Estimates for ideal, clean interfaces

Q: What does ML-r²SCAN+rVV10 give for Cmcm ZrSi2(001) on P4/nmm Ta2Se(001)?
A: The ideal work of separation (W_sep) is 0.5 J/m2.

Task: estimate the ML-r²SCAN+rVV10 result for a film of K3Sb(0001) on SiC(111)B (F-43m).
Answer: ideal work of separation (W_sep) 1.8 J/m2

Task: estimate the ML-r²SCAN+rVV10 result for a film of Al(100) on ZnAl2Se4(100) (remark: this method failed a lab check: work of separation).
Answer: ideal work of separation (W_sep) 0.5 J/m2

Task: estimate the ML-r²SCAN+rVV10 result for a film of ScAl3(110) on RbErS2(10-14) (remark: this method failed a lab check: work of separation).
Answer: ideal work of separation (W_sep) 1 J/m2

Q: What does ML-r²SCAN+rVV10 give for a film of FeNi3(110) on ZnWO4(010) (remark: this method failed a lab check: work of separation)?
A: The ideal work of separation (W_sep) is 1.4 J/m2.

Q: What does ML-r²SCAN+rVV10 give for a Ga(010)/Si-terminated CoSi(111) stack (remark: this method has passed no lab check, and failed one on pairs that react)?
A: The separation work is 2.9 J/m2.

Task: estimate the ML-r²SCAN+rVV10 result for a film of Zn(0001) on Li2CeP2(0001) (remark: this method failed a lab check: work of separation).
Answer: ideal work of separation (W_sep) 0.8 J/m2

Q: What does ML-r²SCAN+rVV10 give for a film of NbC(100) on Mo(100)?
A: The ideal work of separation (W_sep) is 5.6 J/m2.

Task: estimate the ML-r²SCAN+rVV10 result for a film of TbMg(110) on NbAu2(10-10).
Answer: ideal work of separation (W_sep) 3.2 J/m2

Q: What does ML-r²SCAN+rVV10 give for Im-3m V(110) on Fm-3m PtIn2(110)?
A: The ideal work of separation (W_sep) is 3.2 J/m2.

Task: estimate the ML-r²SCAN+rVV10 result for a film of SiO2(100) (P41212) on AgBr(110).
Answer: ideal work of separation (W_sep) 1.1 J/m2

Task: estimate the ML-r²SCAN+rVV10 result for a film of ZnGa2O4(100) on Ba2PbO4(001).
Answer: ideal work of separation (W_sep) 1.6 J/m2